At the ML-r2SCAN with HSE06 band edges level, the point defect V_O in triclinic Ca3Tl2CdSi3O11 (P-1, triclinic) (at the allowed chemical potentials that minimize its formation energy) (remark: further charges may be stable) shows a formation energy with Fermi level in mid gap of 2.3 eV. According to an ML model of the study of a defect (r2SCAN, against HSE06's band edges), the point defect Li_i in monoclinic Th3HfO8 (P21/c, monoclinic) (remark: further charges may be stable) has a defect's formation energy in mid-gap, under the growth that favours it of -0.6 eV.